ML estimates for real and hypothetical materials

When Si2N2O(110)/CuBSe2(101) is calculated with ML-r2SCAN+rVV10 with HSE06 band edges, the valence-band offset (film minus the substrate) is -2.18 eV. When Fm-3m Li2S(110) on Cm AlGa3N4(010) [wurtzite (11-20)] is calculated with ML-r2SCAN+rVV10 with HSE06 band edges, the valence-band offset (film minus the substrate) is -0.15 eV. We ran ML-r2SCAN+rVV10 with HSE06 band edges on CaMg2Sb2(0001)/tetragonal BaTiO3(100) and found that its valence-band offset (film minus the substrate) is 3.48 eV. When NaH(100)/SrZnO2(101) is calculated with ML-r2SCAN+rVV10 with HSE06 band edges, the valence-band offset (film minus the substrate) is 0.21 eV.